Estimated by a model fitted to DFT

Within ML-estimated HSE06, the B_Si substitutional defect and an extra Cr atom between lattice sites side by side in α-quartz SiO2 (remark: shallow levels aren't counted) is found to have a depth of the 0/-1 level below the CBM of 1.58 eV.